Approximate values: calculated results with some random noise added.

For tetragonal AgTaF6(102) covered by rhombohedral Bi(01-12) (remark: this method failed a lab check: work of separation), the work of separation per unit area expected from approximate r2SCAN+rVV10 is about 0.11 J/m².
The approximate HSE result for the association energy for neutral pair from neutral constituents (energy released on pairing) of the (Ga_{As}–H_{i}) defect complex in ZB gallium arsenide is 2.48 eV.
The work of separation W_sep without relaxation that approximate r²SCAN assigns to Al2O3 covered by Y3Ti (remark: a learned potential made the glass) is about 4.6 J/m².
The predicted hole barrier height for a tetragonal Mo5Si3(100)/monoclinic Sc2Si2O7(010) stack (remark: this method failed a lab check: a barrier's change between two metals on one substrate), using approximate r2SCAN+rVV10 with HSE06 band edges, is about 4.31 eV.
